A fitted model's guesses for materials that may not exist (not first-principles results).

1. Ta2VCu9 in P4/mmm: ML-r2SCAN rms electron group velocity at E_F 3.12 ×10⁵ m/s
2. BaAlF6 in R32: ML-r2SCAN rms electron group velocity at E_F 0.624 ×10⁵ m/s
3. Ag8Ga2Pt in C2/m: ML-r2SCAN+rVV10 rms electron group velocity at E_F 9.8 ×10⁵ m/s
4. Ag2BaSr6 in C2/m: ML-r2SCAN rms electron group velocity at E_F 3.21 ×10⁵ m/s
5. Ge3N5Sn6Sr9Y12 in P4/nmm: ML-r2SCAN rms electron group velocity at E_F 3.17 ×10⁵ m/s
6. Sc4NaAsSe2 in P2/m: ML-r2SCAN rms electron group velocity at E_F 3.33 ×10⁵ m/s
7. Y2IrPdGa4 in Amm2: ML-r2SCAN rms electron group velocity at E_F 4.97 ×10⁵ m/s
8. AgBa4NiRh2Zr2 in Amm2: ML-r2SCAN rms electron group velocity at E_F 2.81 ×10⁵ m/s
9. PdRu2Sc4Zn in R-3m: ML-r2SCAN rms electron group velocity at E_F 4.98 ×10⁵ m/s
10. CrGeNb14V7W5 in Cmmm: ML-r2SCAN rms electron group velocity at E_F 3.03 ×10⁵ m/s
11. Cu4Hf2Mn5Ru5 in P63/mcm: ML-r2SCAN rms electron group velocity at E_F 2.09 ×10⁵ m/s
12. AlCu2Sc8 in C2/m: ML-r2SCAN rms electron group velocity at E_F 1.75 ×10⁵ m/s
13. Ga2Sc2Sm in C2/m: ML-r2SCAN rms electron group velocity at E_F 2.45 ×10⁵ m/s
14. Bi4PtSi in P4/mmm: ML-r2SCAN+rVV10 rms electron group velocity at E_F 8.8 ×10⁵ m/s
15. BaCo3Pd4Si2V24 in P21: ML-r2SCAN rms electron group velocity at E_F 1.35 ×10⁵ m/s
16. Ca3Ti3Zn in Cmcm: ML-r2SCAN rms electron group velocity at E_F 2.18 ×10⁵ m/s
17. AlNbPt in Cmcm: ML-r2SCAN rms electron group velocity at E_F 5.40 ×10⁵ m/s
18. Co3Ga2InRhSi2 in P3m1: ML-r2SCAN rms electron group velocity at E_F 4.49 ×10⁵ m/s
19. Al6Au7LaZr in Cmmm: ML-r2SCAN rms electron group velocity at E_F 6.08 ×10⁵ m/s
20. Au2LaY in Amm2: ML-r2SCAN rms electron group velocity at E_F 4.52 ×10⁵ m/s
21. Al24FeMnTi2 in Cmm2: ML-r2SCAN rms electron group velocity at E_F 3.43 ×10⁵ m/s
22. Au9Bi2La3 in C222: ML-r2SCAN rms electron group velocity at E_F 4.79 ×10⁵ m/s
23. AgCa2Mg2Pt3 in R-3m: ML-r2SCAN rms electron group velocity at E_F 6.85 ×10⁵ m/s
24. BaCa5 in P4/mmm: ML-r2SCAN rms electron group velocity at E_F 3.42 ×10⁵ m/s
25. Au2CLa6S in Immm: ML-r2SCAN+rVV10 rms electron group velocity at E_F 2.30 ×10⁵ m/s
26. AgAlZr in P-6m2: ML-r2SCAN rms electron group velocity at E_F 4.30 ×10⁵ m/s
27. Zr3Fe3N in Fd-3m: ML-r2SCAN rms electron group velocity at E_F 2.17 ×10⁵ m/s
28. Co4PdRh3Ti4Zr4 in F-43m: ML-r2SCAN rms electron group velocity at E_F 2.84 ×10⁵ m/s
29. InPt2Y4 in Pbam: ML-r2SCAN rms electron group velocity at E_F 2.99 ×10⁵ m/s
30. Ca6Ga2Bi in Immm: ML-r2SCAN rms electron group velocity at E_F 2.88 ×10⁵ m/s
31. CoGe7InSiZr6 in P21/m: ML-r2SCAN rms electron group velocity at E_F 3.31 ×10⁵ m/s
32. BMg2Rh4Zn2 in I4/mmm: ML-r2SCAN rms electron group velocity at E_F 6.39 ×10⁵ m/s